Surrogate-model predictions

Formula  Symmetry  Case  Functional  Result
baddeleyite-type HfO2  -  pair made of a manganese-on-hafnium substitution and a strontium-on-hafnium substitution (Mn_Hf–Sr_Hf)  surrogate HSE06  binding energy of the complex (energy released on pairing) for (Mn_Hf-Sr_Hf)^0 formed from Mn_Hf^0 + Sr_Hf^0 1.06 eV
alpha-Al2O3  No. 167  pair made of a hafnium-on-aluminum substitution and a phosphorus-on-oxygen substitution (Hf_Al–P_O)  estimated HSE06  binding energy of the complex (energy released on pairing) for (Hf_Al-P_O)^6+ formed from Hf_Al^+ + P_O^5+ -1.5 eV